# Machine-learning estimates for real and hypothetical materials (not simulated directly)

When melt-quenched amorphous Te₂₇Sc₇.₆O₆₅.₄ is calculated with ML-r2SCAN+rVV10 (remark: a learned potential made the glass), the formation energy is -1.59 eV per atom.
When amorphous La49Ag29Si22 is calculated with ML-r2SCAN+rVV10 (remark: a learned potential made the glass), the formation energy is -0.35 eV per atom.
We ran ML-r2SCAN+rVV10 on melt-quenched amorphous Ti₂₈.₉Pb₄.₉Ta₁O₆₅.₂ (remark: a learned potential made the glass) and found that its formation energy is -3.11 eV per atom.
When melt-quenched amorphous Ti₁₁.₇Zr₁₁.₄W₇.₇O₆₉.₂ is calculated with ML-r2SCAN+rVV10 (remark: a learned potential made the glass), the formation energy is -3.09 eV per atom.
We ran ML-r2SCAN+rVV10 on melt-quenched amorphous Hf₃₀.₄Al₅.₃Na₄.₁Si₁.₂O₃₀N₂₈.₉ (remark: a learned potential made the glass) and found that its formation energy is -2.56 eV per atom.
We ran ML-r2SCAN+rVV10 on amorphous As35Ge3Te62 (remark: a learned potential made the glass) and found that its formation energy is 0.12 eV per atom.
When amorphous Ge14As19Te67 is calculated with ML-r2SCAN+rVV10 (remark: a learned potential made the glass), the formation energy is 0.09 eV per atom.
When melt-quenched amorphous Si₂₀.₅Al₁₄In₁.₄O₆₄.₁ is calculated with ML-r2SCAN+rVV10 (remark: a learned potential made the glass), the formation energy is -2.97 eV per atom.
When amorphous Si52Ta29Ni19 oxide is calculated with ML-r2SCAN+rVV10 (remark: a learned potential made the glass), the formation energy is -2.83 eV per atom.
When amorphous cobalt-tantalum-silicon (85 at.% Co, 12 at.% Ta and 3 at.% Si) is calculated with ML-r2SCAN meta-GGA (remark: a learned potential made the glass), the formation energy is 0.06 eV per atom.
When amorphous Si24In18Te58 is calculated with ML-r2SCAN+rVV10 (remark: a learned potential made the glass), the formation energy is -0.10 eV per atom.
When melt-quenched amorphous lanthanum-silicon-tellurium-sulfur (34 at.% La, 12 at.% Si, 37 at.% Te and 17 at.% S) is calculated with ML-r2SCAN+rVV10 (remark: a learned potential made the glass), the formation energy is -1.31 eV per atom.